Compound & Theory & Unrelaxed work of separation W$_{sep}$ [J/m^2] \\
\hline
ML MoSi$_2$N$_4$/CuZn(110) & ML-r2SCAN+rVV10 & 0.36 \\
ML GaTe/CoSi$_2$(111) & ML-r2SCAN+rVV10 & 0.33 \\
ML SnO/graphite & ML-r2SCAN+rVV10 & 0.22 \\
ML Sb$_2$Te$_3$/RuAl(110) & ML-r2SCAN+rVV10 & 2.36 \\
ML SnSe$_2$/AuIn$_2$(111) & ML-r2SCAN+rVV10 & 0.83 \\
ML GeSe/Au(110) & ML-r2SCAN+rVV10 & 1.11 \\
ML Bi$_2$Te$_3$/Rh(111) & ML-r2SCAN+rVV10 & 1.89 \\
ML SnSe/Pb(100) & ML-r2SCAN+rVV10 & 0.48 \\
monolayer MoSSe (Se side down) on graphite & ML-r2SCAN+rVV10 & 0.33 \\
ML α-In$_2$Se$_3$ (tetrahedral In down)/PtTe$_2$ & ML-r2SCAN+rVV10 & 0.29 \\
ML α-In$_2$Se$_3$ (tetrahedral In down)/Mo(111) & ML-r2SCAN+rVV10 & 4.82 \\
ML HfS$_2$/MoSi$_2$(110) & ML-r2SCAN+rVV10 & 0.76 \\
ML BiOCl/Ti(11-20) & ML-r2SCAN+rVV10 & 4.32 \\
ML GaTe/HfTe$_2$ & ML-r2SCAN+rVV10 & 0.23 \\
ML ZrNCl/VSe$_2$ & ML-r2SCAN+rVV10 & 0.24 \\
monolayer HfSe2 on Ta2Se & ML-r2SCAN+rVV10 & 0.38 \\